Properties predicted by machine learning for real and hypothetical materials (not calculations).

ML-r²SCAN gives monoclinic Bi2NiFe (P21/m, no. 11) a shear modulus of 24.4 GPa.
ML-r²SCAN+D4 gives tetragonal Ba2P (I-42d, no. 122) a shear modulus of 11.0 GPa.
ML-r²SCAN gives monoclinic NaPH (P21/m, no. 11) a mean lattice thermal conductivity with one isotope of each element at 300 K by the Boltzmann equation in r2SCAN of 1.94 W/(m K).
ML-r²SCAN+rVV10 with HSE06 band edges gives a MoO2(001) (P42/mnm)/MgF2(110) (P42/mnm) stack (remark: this method failed a lab check) an electron barrier of 3.37 eV.
ML-r²SCAN+rVV10 predicts that triclinic C14H14Br2CuMo2O2 (P-1, no. 2) has a bulk modulus of 13.8 GPa.
ML-r²SCAN+rVV10 predicts that the (0001) surface of Ga2GeSiTe2 (R3m) has an ionization energy of 4.90 eV.
ML-r²SCAN+rVV10 with HSE06 band edges predicts that the Sb2Se3(100) (Pnma)/CdSnP2(100) (I-42d) heterojunction has a valence offset (film less substrate) of -0.30 eV.
ML-r²SCAN+rVV10 gives Cr(110) on V-ended V3Si(001) (A15 structure) (remark: this method failed a lab check) a work of separation of 4.19 J/m².
ML-r²SCAN+rVV10 with HSE06 band edges predicts that single-layer HfSe2 in contact with TiN(100) (remark: this method failed a lab check) has an electron barrier of 0.14 eV.
ML-r²SCAN gives a (0 1 0)-oriented monoclinic SnCa3Si2O9 surface (P21/c, no. 14) an ionization energy of 5.97 eV.
ML-HSE06 gives a Se monovacancy in cubic HfSeS (P213, no. 198) (remark: further charges may be stable) a transition level above valence band (+1/0) of 1.79 eV.
ML-PBEsol gives cubic AlSnCo2 (Fm-3m, no. 225) an estimated band gap of 0.00 eV.
ML-r²SCAN gives amorphous silicon aluminum lanthanum oxynitride (Si0.75Al0.14La0.11O1.607N0.179) (remark: a learned potential made the glass) a formation energy of -2.81 eV/atom.
ML-r²SCAN+rVV10 predicts that the NbSb2(10-1) (C2/m)/Sc4C3(100) (I-43d) interface (remark: this method failed a lab check) has a work of separation of 1.66 J/m².
ML-r²SCAN gives a-SiO2/(Co,Ba)Ox/a-HfO2 (Co:Ba = 75:25 in the interlayer) (remark: a learned potential made the glass; this method failed a lab check; the HfO2 is largely crystalline) a threshold shift of -0.715 V.
ML-r²SCAN+rVV10 with HSE06 band edges predicts that the ScF3(100) (Pm-3m)/Ba2CaWO6(110) (I4/m) heterojunction has a valence offset (film less substrate) of -2.87 eV.
ML-r²SCAN predicts that La6Ga6As3Ru4Rh2 (C2/m) has an estimated band gap of 0.00 eV.
ML-HSE06 gives a (1 -1 0)-oriented triclinic SrFr3PSe6 surface (P-1, no. 2) (from the bulk band edges) an ionization energy of 4.47 eV.
ML-r²SCAN predicts that a-SiO2/(V,Th)Ox/a-HfO2 (V:Th = 50:50 in the interlayer) (remark: a learned potential made the glass; this method failed a lab check; the HfO2 is largely crystalline) has a threshold shift of -0.268 V.
ML-r²SCAN+rVV10 gives triclinic Se4H9Sr9O5 (P-1, no. 2) a hole mass of 5.6 m_e.
ML-r²SCAN predicts that a-SiO2/(Mg,P)Ox/a-HfO2 (Mg:P = 75:25 in the interlayer) (remark: a learned potential made the glass; this method failed a lab check; the HfO2 is largely crystalline) has a threshold shift of -0.314 V.
ML-r²SCAN with HSE06 band edges predicts that a PtTe2 contact on ZnO(0001) (remark: this method failed a lab check) has an electron barrier of -0.53 eV.
ML-r²SCAN predicts that orthorhombic RhCo9In2TiTh6 (Cmmm, no. 65) has a phonon-limited resistivity at 300 K of 52 μΩ cm.
ML-r²SCAN with HSE06 band edges predicts that Li replacing Be in orthorhombic BeSrO2 (Pna21, no. 33) (remark: further charges may be stable) has a transition level above valence band (0/-1) of 1.27 eV.
ML-r²SCAN+rVV10 gives hexagonal TbLaSeO (P-6m2, no. 187) a plasma frequency of 1.61 eV.
ML-r²SCAN predicts that tetragonal ZrHfON2 (I4mm, no. 107) (remark: without LO-TO splitting) has a highest zone-center phonon frequency of 819 cm-1.
ML-r²SCAN+rVV10 predicts that Cu3Se2O6Br2 (2L) (remark: this method failed a lab check) has a work of separation of 0.257 J/m².
ML-HSE06 + spin-orbit coupling gives monoclinic TiCu2O3 (C2/m, no. 12) a hole mass of 5.1 m_e.
ML-r²SCAN predicts that Pd2Y2O7 (Fd-3m) has an electronic permittivity by r2SCAN of 7.73.
ML-r²SCAN gives rhombohedral Cu2HoGeSe2S2 (R3, no. 146) a shear modulus of 23.8 GPa.
ML-r²SCAN+rVV10 with HSE06 band edges gives single-layer GeSe in contact with TaC(100) (remark: this method failed a lab check) an electron barrier of 0.44 eV.
ML-r²SCAN gives monoclinic LaSbO4 (lanthanum orthoantimonate) (P21/c, no. 14) a static dielectric constant of 16.1.